Surrogate-model predictions

When the MoN-terminated MoN(11−20)–Zr(0001) interface is calculated with estimated r2SCAN+rVV10 (remark: this method has passed no lab check, and failed one on pairs that react), the ideal work of separation is 4.5 J m-2. We ran estimated r2SCAN+rVV10 on the TiSi-terminated Ti₅Si₃(10−11)–Pb(001) interface (remark: this method has passed no lab check, and failed one on pairs that react) and found that its ideal work of separation is 1.7 J m-2. When TaNi₃(001) (Pmmn) on HoAs(100) (Fm-3m) is calculated with estimated r2SCAN+rVV10, the ideal work of separation is 2.5 J m-2. We ran estimated r2SCAN+rVV10 on Mo₃Ge(110) (Pm-3n) on LaCd(111) (Pm-3m) and found that its ideal work of separation is 3.1 J m-2. When VH₂(111) (Fm-3m) on Fe₄N(111) (Pm-3m) is calculated with estimated r2SCAN+rVV10, the ideal work of separation is 3.9 J m-2. We ran estimated r2SCAN+rVV10 on RbN₃(001) (I4/mcm) on BP(100) (F-43m) and found that its ideal work of separation is 1.3 J m-2. We ran estimated r2SCAN+rVV10 on the ZnO(10−10)–V(110) interface (remark: this method failed a lab check: a work of adhesion's change between two substrates) and found that its ideal work of separation is 2.7 J m-2. We ran estimated r2SCAN+rVV10 on the BaO-terminated BaSnO₃(001)–Ag(111) interface (remark: this method failed a lab check: a work of adhesion's change between two substrates) and found that its ideal work of separation is 0.6 J m-2. When MgAg(110) (Pm-3m) on HfSiO₄(101) (I4₁/amd) is calculated with estimated r2SCAN+rVV10 (remark: this method failed a lab check: work of separation), the ideal work of separation is 1.7 J m-2. We ran estimated r2SCAN+rVV10 on HfN(100) (Fm-3m) on LaPb₃(110) (Pm-3m) and found that its ideal work of separation is 1.3 J m-2. When CoGe(001) (C2/m) on YMg(100) (Pm-3m) is calculated with estimated r2SCAN+rVV10, the ideal work of separation is 3.7 J m-2. When HfN(100) (Fm-3m) on PrCd(110) (Pm-3m) is calculated with estimated r2SCAN+rVV10, the ideal work of separation is 1.9 J m-2. When WC(11-20) (P-6m2) on CaCO₃(21-34) (R-3c) is calculated with estimated r2SCAN+rVV10 (remark: this method failed a lab check: work of separation), the ideal work of separation is 1 J m-2. We ran estimated r2SCAN+rVV10 on MoP₂(010) (Cmc2₁) on ScNbO₄(010) (P2/c) (remark: this method failed a lab check: work of separation) and found that its ideal work of separation is 0.5 J m-2. We ran estimated r2SCAN+rVV10 on HfS₂(0001) (P-3m1) on PtS₂(0001) (P-3m1) and found that its ideal work of separation is 0.3 J m-2. We ran estimated r2SCAN+rVV10 on NaBr(100) (Fm-3m) on ZrO₂(001) (P4₂/nmc) and found that its ideal work of separation is 0.3 J m-2. When P-3m1 TiTe2(0001) on P63/mmc Zr(0001) is calculated with estimated r2SCAN+rVV10, the ideal work of separation is 2 J m-2. We ran estimated r2SCAN+rVV10 on Hf₂Ge(101) (I4/mcm) on Bi₂O₂Se(112) (I4/mmm) (remark: this method failed a lab check: work of separation) and found that its ideal work of separation is 2.1 J m-2. We ran estimated r2SCAN+rVV10 on Fm-3m Ba2MgWO6(111) on P-3m1 MgBr2(0001) and found that its ideal work of separation is 0.4 J m-2.